ML estimates (not calculations)

Calculations on Ho and W on each other's sites in HoWO4Cl (C2/m) (charge: 0) with ML-r²SCAN yield a formation energy of a close antisite pair of 5.93 eV.

With ML-r²SCAN, we obtain for the Si–Mn exchange defect in Dy2MnSi (#51) (charge: 0) a formation energy of a close antisite pair of 1.02 eV.

With ML-r²SCAN, we obtain for Hf and Bi on each other's sites in Bi16HfZr7O40 (Cm) (charge: 0) a formation energy of a close antisite pair of 0.37 eV.

With ML-r²SCAN+rVV10, we obtain for the P–Mg exchange defect in MgP4Pt2 (#63) (charge: 0) a formation energy of a close antisite pair of 2.60 eV.

With ML-r²SCAN, we obtain for the Cr–Os exchange defect in CrOsTa2 (#225) (charge: 0) a formation energy of a close antisite pair of 0.11 eV.

Calculations on the Ir–Nb exchange defect in Ir5Nb7 (#107) (charge: 0) with ML-r²SCAN yield a formation energy of a close antisite pair of 0.98 eV.

Calculations on Cu and Sr on each other's sites in Sr3Cu (Pnma) (charge: 0) with ML-r²SCAN yield a formation energy of a close antisite pair of 2.31 eV.

Calculations on the Bi–Sb exchange defect in BiS6Sb3 (#11) (charge: 0) with ML-r²SCAN+rVV10 yield a formation energy of a close antisite pair of 0.00 eV.